Estimated by a model fitted to DFT

## rock-salt ThP(100) covered by hexagonal LaCu2(10-11)
surrogate r2SCAN+rVV10 results
separation work: 1.65 J/m2

## hexagonal YCu5(10-10) covered by bcc V(100)
surrogate r2SCAN+rVV10 results
separation work: 3.27 J/m2

## R-3m RbTbS2(10-14) on P21/m HfS3(001)
surrogate r2SCAN+rVV10 results
separation work: 0.29 J/m2

## tetragonal Si3Ge(110) [diamond structure (100)] covered by tetragonal BaTiO3(110)
surrogate r2SCAN+rVV10 results
separation work: 1.47 J/m2

## cubic LiBr(100) covered by cubic Ir(110)
surrogate r2SCAN+rVV10 results
remark: this method failed a lab check: work of separation
separation work: 0.99 J/m2

## C2/m TaSb2(20-1) on Pnnm CaCl2(010)
surrogate r2SCAN+rVV10 results
remark: this method failed a lab check: work of separation
separation work: 0.2 J/m2

## Pnma BaCu2S2(100) on R3m InSe(0001)
surrogate r2SCAN+rVV10 results
separation work: 0.54 J/m2

## orthorhombic ZnGeN2(100) covered by fcc Al(111)
surrogate r2SCAN+rVV10 results
remark: this method failed a lab check: work of separation
separation work: 2.01 J/m2

## Ni(111) on MoSi2(001) (molybdenum disilicide structure)
surrogate r2SCAN+rVV10 results
remark: this method has passed no lab check, and failed one on pairs that react
ideal work of separation (W_sep): 4.58 J/m2

## cubic Mg2Ge(110) covered by marcasite-type NiSb2(101)
surrogate r2SCAN+rVV10 results
remark: this method failed a lab check: work of separation
separation work: 1.21 J/m2

## pyrochlore Ca2Nb2O7(110) covered by cubic GeTe(110)
surrogate r2SCAN+rVV10 results
separation work: 0.44 J/m2

## Fd-3m ScNi2(100) on P-62m Pt2Ge(10-10)
surrogate r2SCAN+rVV10 results
separation work: 4.6 J/m2

## M'-GdTaO4(010) covered by rhombohedral KDyS2(0001)
surrogate r2SCAN+rVV10 results
separation work: 0.33 J/m2

## 1T-PtTe2(0001) covered by tetragonal ZrH2(112)
surrogate r2SCAN+rVV10 results
separation work: 1.34 J/m2

## Al-terminated aluminium diboride-structured AlB2(0001)/V(110) interface
surrogate r2SCAN+rVV10 results
remark: this method has passed no lab check, and failed one on pairs that react
ideal work of separation (W_sep): 4.18 J/m2

## α-CdP2(110) covered by hexagonal MoN(11-20)
surrogate r2SCAN+rVV10 results
remark: this method failed a lab check: work of separation
separation work: 1.96 J/m2

## I41/amd Mo2N(001) on Fm-3m Cu(110)
surrogate r2SCAN+rVV10 results
separation work: 2.92 J/m2

## orthorhombic KCuO2(110) covered by rhombohedral HgIn(10-14)
surrogate r2SCAN+rVV10 results
remark: this method failed a lab check: work of separation
separation work: 0.82 J/m2

## hexagonal BeO(11-20) covered by rhombohedral Ga3PO7(11-20)
surrogate r2SCAN+rVV10 results
separation work: 1.73 J/m2

## P-3m1 TiTe2(0001) on Pm-3n Nb3Sn(111)
surrogate r2SCAN+rVV10 results
separation work: 1.84 J/m2

## β-NaFeO2-structured MgSiN2(100)/Ti(0001) interface
surrogate r2SCAN+rVV10 results
remark: this method failed its lab check
ideal work of separation (W_sep): 3.04 J/m2

## Li(110) on PdCoO2(01−12) (delafossite structure)
surrogate r2SCAN+rVV10 results
remark: this method has passed no lab check, and failed one on pairs that react
ideal work of separation (W_sep): 2.59 J/m2

## RuAl(110) on RhSi(001) (FeSi structure)
surrogate r2SCAN+rVV10 results
remark: this method has passed no lab check, and failed one on pairs that react
ideal work of separation (W_sep): 3.62 J/m2

## cubic CoSi2(110) covered by L12 VRh3(111)
surrogate r2SCAN+rVV10 results
separation work: 4.61 J/m2

## R-3m AgScO2(0001) on R-3m Ba3P2O8(0001)
surrogate r2SCAN+rVV10 results
separation work: 1.13 J/m2

## Fm-3m ZrC(100) on R-3m KBiS2(11-20)
surrogate r2SCAN+rVV10 results
remark: this method failed a lab check: work of separation
separation work: 0.65 J/m2

## Pmmn Cu3Al(001) on I-42d CuGaSe2(110)
surrogate r2SCAN+rVV10 results
remark: this method failed a lab check: work of separation
separation work: 1.14 J/m2

## Pm-3m ZrRu(100) on C2/m CuAl(11-2)
surrogate r2SCAN+rVV10 results
separation work: 4.19 J/m2

## P63/mmc Hf(10-10) on R-3m RbErS2(10-14)
surrogate r2SCAN+rVV10 results
remark: this method failed a lab check: work of separation
separation work: 1.29 J/m2

## L12 VIr3(110) covered by orthorhombic SrSn(111)
surrogate r2SCAN+rVV10 results
separation work: 3.21 J/m2

## aragonite-type NdBO3(101) covered by orthorhombic NiGe(101)
surrogate r2SCAN+rVV10 results
remark: this method failed a lab check: work of separation
separation work: 0.8 J/m2

## α-Ti3SiC2(0001) covered by MoSi2-type TaNi2(110)
surrogate r2SCAN+rVV10 results
separation work: 4.61 J/m2